| crystal | space group | case | theory | remark | result |
|---|---|---|---|---|---|
| Pm-3m Fe4N(110) on P42/mnm ZnF2(100) | - | - | ML-r2SCAN+rVV10 | this method failed a lab check | ideal work of separation 1.4 J m-2 |
| WPd7Se16 | R-3 | - | ML-r2SCAN+rVV10 | - | modulus of elasticity in shear 27 GPa |
| ZnRb4P2 | R-3m | - | ML-HSE06 | - | estimated bandgap energy 1.5 eV |
| Ti3VGa2P2 | P3m1 | neutral Ga vacancy, Ga-rich | ML-r²SCAN | - | defect formation energy 2.2 eV |
| SiCuAsO4 | P-1 | (001) surface | ML-r2SCAN+rVV10 | - | E_surf 0.2 J m-2 |
| pyrochlore indium disilicate | - | Va_Si^{0}, Si-rich growth conditions | ML-r²SCAN | - | defect formation energy 13.6 eV |
| Sn3Be6Ge3As4P8 | P-1 | - | ML-r2SCAN+rVV10 | - | modulus of elasticity in shear 57 GPa |
| Ba3SiO | P6_3/m | - | ML-HSE06 | - | estimated bandgap energy 0.4 eV |